Machine-learning estimates for possibly hypothetical materials:

[ML-DFT-HSE06] AgScP2Se6 [P-31c, trigonal], O_Se defect (remark: further charges may be stable): transition level above valence band (+1/0) = 0.01 eV
[ML-DFT-HSE06] Cu2CdGeSe4 [I-42m, tetragonal], P_Ge defect (remark: further charges may be stable): transition level above valence band (+1/0) = 0.85 eV
[ML-r²SCAN with HSE06 band edges] Mg4Si2O7F2 [P21/c], F vacancy (remark: further charges may be stable): transition level above valence band (+1/0) = 4.88 eV
[ML-r²SCAN with HSE06 band edges] SnGeO4 [Cmmm, orthorhombic], H_i defect (remark: further charges may be stable): transition level above valence band (+1/0) = 2.94 eV
[ML-DFT-HSE06] MoS2 [P63/mmc], N on S's site (remark: further charges may be stable): transition level above valence band (+1/0) = 0.01 eV
[ML-r²SCAN+rVV10 with HSE06 band edges] AgBa2InSe4 [I-42m, tetragonal], Sc_Ag defect (remark: further charges may be stable): transition level above valence band (+1/0) = 1.87 eV
[ML-r²SCAN with HSE06 band edges] Th15Sn2Ge3O40 [P4], Th vacancy (remark: further charges may be stable): transition level above valence band (+1/0) = 1.14 eV
[ML-DFT-HSE06] PtS2 [R-3m, rhombohedral], Cl_S defect (remark: further charges may be stable): transition level above valence band (+1/0) = 1.24 eV
[ML-DFT-HSE06] Bi2ZnZrO6 [R3, rhombohedral], Y_O defect (remark: further charges may be stable): transition level above valence band (+1/0) = 2.87 eV
[ML-DFT-HSE06] LuVO4 [I41/amd, tetragonal], N_O defect (remark: further charges may be stable): transition level above valence band (+1/0) = 1.45 eV
[ML-DD-RSH-CAM] ScPdSb [F-43m, cubic], C_Sb defect (remark: further charges may be stable): transition level above valence band (+1/0) = 0.01 eV
[ML-r²SCAN with HSE06 band edges] YZn3N3 [P63/mmc], interstitial H (remark: further charges may be stable): transition level above valence band (+1/0) = 1.84 eV
[ML-DFT-HSE06] LiBeAs [P4/nmm, tetragonal], V_As defect (remark: further charges may be stable): transition level above valence band (+1/0) = 1.39 eV
[ML-DD-RSH-CAM] CsGaCr2O8 [C2/m], Cr vacancy (remark: further charges may be stable): transition level above valence band (+1/0) = 4.29 eV
[ML-DD-RSH-CAM] La2O2(SO4) [C2/c], F on O's site (remark: further charges may be stable): transition level above valence band (+1/0) = 7.20 eV
[ML-r²SCAN+rVV10 with HSE06 band edges] Hf3Sn2Se8 [C2/m, monoclinic], Sb_Sn defect (remark: further charges may be stable): transition level above valence band (+1/0) = 0.94 eV
[ML-DFT-HSE06] BaAg2MgV2O8 [P-3], interstitial H (remark: further charges may be stable): transition level above valence band (+1/0) = 2.72 eV
[ML-DD-RSH-CAM] LuZrO3F [Pc, monoclinic], V_F defect (remark: further charges may be stable): transition level above valence band (+1/0) = 5.70 eV
[ML-DFT-HSE06] PtN2S2 [C2/m, monoclinic], O_N defect (remark: further charges may be stable): transition level above valence band (+1/0) = 0.55 eV
[ML-r²SCAN with HSE06 band edges] SrTiO3 [R-3, rhombohedral], O_i defect (remark: further charges may be stable): transition level above valence band (+1/0) = 1.09 eV
[ML-r²SCAN with HSE06 band edges] Sr2BeSb2 [Pnma, orthorhombic], V_Sb defect (remark: further charges may be stable): transition level above valence band (+1/0) = 0.83 eV
[ML-r²SCAN+rVV10 with HSE06 band edges] LaMg2MnP3 [P63/mmc, hexagonal], La_i defect (remark: further charges may be stable): transition level above valence band (+1/0) = 1.17 eV
[ML-DFT-HSE06] SrAl4O7 [Pmn21, orthorhombic], O_i defect (remark: further charges may be stable): transition level above valence band (+1/0) = 0.92 eV
[ML-r²SCAN with HSE06 band edges] BaSb2O6 [P-31m, trigonal], Nb_Sb defect (remark: further charges may be stable): transition level above valence band (+1/0) = 1.07 eV